Machine-learning estimates, not calculations

* P63/mmc TiSe(10-10) on Fm-3m K2Te(111): estimated r2SCAN+rVV10 (remark: this method failed a lab check: work of separation) interfacial work of separation 0.2 J m-2
* Ir(001) in contact with orthorhombic perovskite-type SrSnO₃(001): estimated r2SCAN+rVV10 (remark: this method failed a lab check: a work of adhesion's change between two substrates) interfacial work of separation 2.6 J m-2
* V(110) on LiAlO2(100) (γ-LiAlO2 structure): estimated r2SCAN+rVV10 (remark: this method failed a lab check: a work of adhesion's change between two substrates) interfacial work of separation 0.9 J m-2
* Rh(100)/hexagonal Si₃N₄(101̄0): estimated r2SCAN+rVV10 (remark: this method failed a lab check: work of separation) interfacial work of separation 3.1 J m-2
* Y(0001) in contact with WC-terminated ζ-Fe2N-type W₂C(110): estimated r2SCAN+rVV10 (remark: this method has passed no lab check, and failed one on pairs that react) interfacial work of separation 4.1 J m-2
* Hf(0001) on Sr-ended SrHfO3(010) (orthorhombic perovskite structure): estimated r2SCAN+rVV10 (remark: this method failed a lab check: a work of adhesion's change between two substrates) interfacial work of separation 1.4 J m-2
* monoclinic Ga₂O₃(100)/SrTe(100): estimated r2SCAN+rVV10 interfacial work of separation 0.5 J m-2
* TmNiSb(110)/BaCu₂S₂(100): estimated r2SCAN+rVV10 interfacial work of separation 1.9 J m-2
* CuGaO₂(011̄2)/GeSe(100): estimated r2SCAN+rVV10 interfacial work of separation 0.5 J m-2
* TaSi₂(101̄1)/MgAg(110): estimated r2SCAN+rVV10 interfacial work of separation 2.3 J m-2
* YPd₃(111)/SrPd₂(111): estimated r2SCAN+rVV10 interfacial work of separation 2.7 J m-2
* Be(0001) in contact with MnP-type NiGe(210): estimated r2SCAN+rVV10 (remark: this method has passed no lab check, and failed one on pairs that react) interfacial work of separation 2.7 J m-2
* P63/mcm Zr5Si3(10-10) on Pm-3m MgAg(110): estimated r2SCAN+rVV10 interfacial work of separation 2.6 J m-2
* P4/mmm FePt(101) on P42/mnm FeF2(101): estimated r2SCAN+rVV10 (remark: this method failed a lab check: work of separation) interfacial work of separation 1.4 J m-2
* TlI(010)/Ca₂GeO₄(010): estimated r2SCAN+rVV10 interfacial work of separation 0.6 J m-2
* Fm-3m ZrN(100) on Fm-3m Cu(111): estimated r2SCAN+rVV10 interfacial work of separation 2.4 J m-2